Estimates, from a fitted model

Columns: ML-estimated bulk modulus [GPa]; ML-estimated volume per atom [Å³]; ML-estimated linear thermal expansion coefficient [10⁻⁶ K⁻¹]; ML-estimated hardness [GPa]; ML-estimated heat of formation [eV/atom]
Ge4Ru | 120, 17.0, 12.2, 5.3, -0.17
Co8.92Ho0.08S8 | 110, 14.3, 11.7, 4.6, -0.53
Rh1.2Co0.8CrAl | 190, 13.1, 11.0, 6.6, -0.44
EuFe4As4O | 71, 16.1, 16.8, 4.8, -0.70
Zr0.05Ti0.95Fe2 | 190, 13.1, 10.8, 12, -0.28
Sc6Te2AsSe5 | 60, 24, 12.6, 3.5, -1.72
MgH8Br2O4 | 23, 12.0, 27.2, 0.78, -1.25
TbCu2.91Ga9.09 | 90, 16.3, 17.3, 5.0, -0.27